Properties predicted by machine learning for real and hypothetical materials:

With ML-r²SCAN+rVV10, we obtain for monoclinic K₄Y₃UGeS₉ [C2/m] (T = 300 K) a lattice contribution to thermal conductivity in the isotopically pure limit of 1.80 W/m-K. With ML-r²SCAN+rVV10, we obtain for Na3Ba2PaS6 [C2/m] (temperature: 300) an isotopically pure average lattice thermal conductivity at 300 K (r2SCAN, BTE) of 1.59 W/m-K. Calculations on triclinic Ca₃C₃Se [P1] (T = 300 K) with ML-r2SCAN yield a lattice contribution to thermal conductivity in the isotopically pure limit of 2.65 W/m-K. With ML-r²SCAN+rVV10, we obtain for BaOsCl6 [C2/c] (at 300 K) a lattice contribution to thermal conductivity in the isotopically pure limit of 0.80 W/m-K. With ML-r2SCAN, we obtain for rhombohedral CoGa₂Sm₃S₈ [R3m] (T = 300 K) a lattice contribution to thermal conductivity in the isotopically pure limit of 1.24 W/m-K. With ML-r²SCAN+rVV10, we obtain for monoclinic UAl₂V₂O₁₁ [C2/c] (T = 300 K) a lattice contribution to thermal conductivity in the isotopically pure limit of 3.5 W/m-K. With ML-r2SCAN, we obtain for monoclinic Mg₂Ge₂Sb₃P [C2] an isotopically pure average lattice thermal conductivity at 300 K (r2SCAN, BTE) of 8.3 W/m-K. With ML-r²SCAN+U, we obtain for triclinic KMn₂O₄ [P1̄] (T = 300 K) a lattice contribution to thermal conductivity in the isotopically pure limit of 7.8 W/m-K. Calculations on monoclinic RbYH₂As₂O₈ [C2/c] (T = 300 K) with ML-r2SCAN yield a lattice contribution to thermal conductivity in the isotopically pure limit of 1.39 W/m-K. Calculations on monoclinic Cu₃Si₂Te₂PS₆ [C2] (temperature: 300) with ML-r2SCAN yield an isotopically pure average lattice thermal conductivity at 300 K (r2SCAN, BTE) of 2.97 W/m-K. With ML-r2SCAN, we obtain for orthorhombic Na₂Zn₅P₄ [Cmcm] (temperature: 300) an isotopically pure average lattice thermal conductivity at 300 K (r2SCAN, BTE) of 1.64 W/m-K. Calculations on monoclinic K₄ZnP₂ [P2] (T = 300 K) with ML-r²SCAN+rVV10 yield a lattice contribution to thermal conductivity in the isotopically pure limit of 1.04 W/m-K.